Estimated by a model fitted to DFT

With ML-predicted HSE06, we obtain for the nearest-neighbour pair of an interstitial K atom and interstitial Ga in β-Ga2O3 a binding energy (positive if they attract) (Ga_i(+1) + K_i(+1) → Ga_i–K_i(+2)) of -0.17 eV.

With ML-predicted HSE06, we obtain for Cu on Hf's site next to interstitial Cu in m-HfO2 a reaction energy gain for Cu_Hf(-3) + Cu_i(-1) → Cu_Hf–Cu_i(-4) of 0.32 eV.

With ML-predicted HSE06, we obtain for the Zn-on-Al substitution adjacent to S at a site normally held by O in α-Al2O3 (R-3c) a neutral binding energy of 1.69 eV.

Calculations on a P substitutional on Si adjacent to a vanadium interstitial in beta-trisilicon tetranitride (P6₃/m) with estimated hybrid DFT (HSE06) yield a binding energy (positive if they attract) (P_Si(-1) + vanadium_i(-1) → P_Si–vanadium_i(-2)) of 2.81 eV.

Calculations on a nearest-neighbor pair of a N_i interstitial and F in place of one N atom in wurtzite GaN (P63mc) with ML-predicted HSE06 yield a binding energy of the complex formed via F_N(+2) + N_i(0) → F_N–N_i(+2) of 0.75 eV.

Calculations on phosphorus replacing a germanium atom beside beryllium at a germanium site in α-quartz GeO2 with estimated HSE06 yield a binding energy at E_F = mid-gap of 1.63 eV.

With ML-predicted HSE06, we obtain for the nearest-neighbour configuration of a single Fe atom replacing Cu and the F interstitial in cuprite Cu2O a binding energy (positive if they attract) (between neutral defects) of 1.84 eV.

Calculations on Al on Si's site next to Ga on Si's site in diamond cubic Si (Fd-3m) with estimated HSE06 yield a fixed-charge binding energy (q = 0) of 0.6 eV.

With ML-estimated HSE06, we obtain for the O monovacancy as a nearest neighbour of an extra K atom between lattice sites in Hf0.5Zr0.5O2 in hafnia's polar orthorhombic form, with Hf and Zr in alternate (001) planes an energy lowering upon pairing, v_O(-1) + K_i(+1) → v_O–K_i(0) of 0.92 eV.

Calculations on a single Na atom replacing Zn paired with Te occupying one O site at nearest-neighbour distance in InGaZnO4 (P2/m) (an ordered alloy) with estimated HSE06 yield an energy released by the reaction Na_Zn(-1) + Te_O(0) → Na_Zn–Te_O(-1) of 0.25 eV.

With ML-HSE06, we obtain for the Ca_Cd-H_i pair in zinc-blende CdTe a pair binding energy for a Fermi level at the valence band's top of 0.21 eV.

Calculations on Cr at an interstitial site directly beside Al at a site normally held by Si in α-quartz SiO2 with estimated HSE06 yield a reaction energy gain for Al_Si(-1) + Cr_i(0) → Al_Si–Cr_i(-1) of 0.33 eV.

With surrogate HSE06, we obtain for the Mo-on-Hf substitution with the Si monovacancy as its nearest neighbour in HfSiO4 (I41/amd) a pair binding energy at total charge -4 of 0.41 eV.

Calculations on Ni on Sn's site next to Si on Sn's site in rutile SnO2 (P42/mnm) with ML-HSE06 yield an energy released by the reaction Ni_Sn(-2) + Si_Sn(0) → Ni_Sn–Si_Sn(-2) of 0.2 eV.

With surrogate HSE06, we obtain for a nearest-neighbor pair of Si substituting for Zr and a Li_Zr substitution in monoclinic ZrO2 (P21/c) a binding energy (positive if they attract) (Li_Zr(+1) + Si_Zr(0) → Li_Zr–Si_Zr(+1)) of 1.17 eV.

With ML-predicted HSE06, we obtain for the complex formed by phosphorus incorporated on the oxygen sublattice and interstitial vanadium in rutile TiO₂ an association energy (energy released on pairing) for P_O⁻ + vanadiumᵢ⁰ → (P_O–vanadiumᵢ)⁻ of 0.45 eV.

Calculations on Co on Si's site next to interstitial Cl in 4H-SiC with ML-estimated HSE06 yield a fixed-charge binding energy (q = +2) of 0.53 eV.

With surrogate HSE06, we obtain for Mn substituting for Al paired with a N atom at an interstitial site in wurtzite AlN a complex binding energy for total charge +2 of 0.35 eV.

With ML-HSE06, we obtain for the Cu interstitial next to Mo substituting for S in 2H-MoS2 a binding energy (positive if they attract) (Mo_S(0) + Cu_i(0) → Mo_S–Cu_i(0)) of 0.43 eV.

With ML-estimated HSE06, we obtain for the Zr_La-Na_i complex in hexagonal La2O3 (P-3m1) a charge-neutral pair binding energy of 0.82 eV.

Calculations on Cl on O's site next to I on O's site in wurtzite ZnO (P63mc) with ML-estimated HSE06 yield a fixed-charge binding energy (q = +2) of -0.39 eV.

Calculations on the As_O-F_O complex in B1 MgO with ML-estimated HSE06 yield a binding energy for As_O(+5) + F_O(+1) → As_O–F_O(+6) of -1.39 eV.

With ML-predicted HSE06, we obtain for a single Ga vacancy with a single O atom replacing As as its nearest neighbour in In0.5Ga0.5As, with In and Ga in alternate (001) planes (the real alloy is mostly random) an equilibrium binding energy at the conduction band's bottom of 1.72 eV.

With ML-predicted HSE06, we obtain for Li on B's site next to Sn on B's site in cubic BAs (F-43m) a charge-conserving binding energy for Li_B(-2) + Sn_B(+1) → Li_B–Sn_B(-1) of 0.83 eV.